# Estimates from a network trained on simulations for real and hypothetical materials

We ran ML-DFT (r2SCAN) on BaCrFe2C (#123) and found that its plasma frequency is 2.05 eV.

We ran ML-DFT (r2SCAN) on Al6Fe3Sn (#221) and found that its plasma frequency is 2.12 eV.

When Cu3Pd12Zn (P4/mmm) is calculated with ML-DFT (r2SCAN), the plasma frequency is 5.56 eV.

We ran ML-DFT (r2SCAN) on TaCaIr (#194) and found that its plasma frequency is 3.96 eV.

We ran ML-DFT (r2SCAN) on MoPd9Cu2 (#123) and found that its plasma frequency is 3.50 eV.

We ran ML-r2SCAN+rVV10 on Sn6Sb2PTe (#76) and found that its plasma frequency is 3.93 eV.

When ScWGe2 (F-43m) is calculated with ML-DFT (r2SCAN), the plasma frequency is 3.65 eV.

When Hf4InGa3Cu2Au6 (R-3m) is calculated with ML-DFT (r2SCAN), the plasma frequency is 3.23 eV.

We ran ML-r2SCAN, from the Fermi surface on Al9Ga3Ni4Os6Ru2 (#166) and found that its average Drude plasma frequency is 4.09 eV.

When CaFeCoC2 (#119) is calculated with ML-DFT (r2SCAN), the plasma frequency is 3.58 eV.

We ran ML-DFT (r2SCAN) on Sr3Ca6Mn8Si20B4 (#162) and found that its plasma frequency is 1.54 eV.

We ran ML-DFT (r2SCAN) on Be3BIr3Rh (#39) and found that its plasma frequency is 6.06 eV.

We ran ML-DFT (r2SCAN) on Al2AuRh2 (P-1) and found that its plasma frequency is 4.40 eV.

When NiAu6Zn2 (I4mm) is calculated with ML-DFT (r2SCAN), the plasma frequency is 6.17 eV.

We ran ML-DFT (r2SCAN) on Mg4NbCrAu2 (#74) and found that its plasma frequency is 3.10 eV.

When Ba3ScBe13Sb2Pd3 (#47) is calculated with ML-DFT (r2SCAN), the plasma frequency is 3.23 eV.

When Zr2Ir (I4/mmm) is calculated with ML-DFT (r2SCAN), the plasma frequency is 4.61 eV.

When Mg4NbCu2 (#166) is calculated with ML-DFT (r2SCAN), the plasma frequency is 4.19 eV.

We ran ML-DFT (r2SCAN) on SrSi4In (#160) and found that its plasma frequency is 3.86 eV.

When Ge3C5 (#65) is calculated with ML-DFT (r2SCAN), the plasma frequency is 4.26 eV.

We ran ML-DFT (r2SCAN) on TiPt2Ga (I4/mmm) and found that its plasma frequency is 3.22 eV.

When Hf3Zr16Sc6Ti3Ga2Mo2 (#12) is calculated with ML-DFT (r2SCAN), the plasma frequency is 1.95 eV.

When Hf11Zr2PaC14 (#1) is calculated with ML-DFT (r2SCAN), the intraband plasma energy at the r2SCAN level is 3.46 eV.

When Al2VRh9 (C2/m) is calculated with ML-DFT (r2SCAN), the plasma frequency is 3.86 eV.